Estimated by a model fitted to DFT

[estimated r2SCAN+rVV10] Li(100)/Ta₃B₂(100) junction: work of separation W_sep = 2.3 J m-2
[estimated r2SCAN+rVV10] Pm-3m ErMg(100) on Fm-3m Mg2Ge(110) (remark: this method failed a lab check: work of separation): work of separation W_sep = 1.91 J m-2
[estimated r2SCAN+rVV10] hexagonal La(0001)/Ir₄Si₅(100) junction: work of separation W_sep = 3.71 J m-2
[estimated r2SCAN+rVV10] P63mc CdSe(0001)B on Pnma MgB4(100): work of separation W_sep = 1.04 J m-2
[estimated r2SCAN+rVV10] P6/mmm NdGa2(10-11) on Fddd TiGe2(111): work of separation W_sep = 2.01 J m-2
[estimated r2SCAN+rVV10] NiB(010)/Se(101̄0) junction (remark: this method failed a lab check: work of separation): work of separation W_sep = 1.13 J m-2
[estimated r2SCAN+rVV10] I4/mmm SnF4(001) on Cc Cu2GeS3(010): work of separation W_sep = 0.18 J m-2
[estimated r2SCAN+rVV10] P21/m ZrTe3(001) on R-3m KLaO2(0001) (remark: this method failed a lab check: work of separation): work of separation W_sep = 0.35 J m-2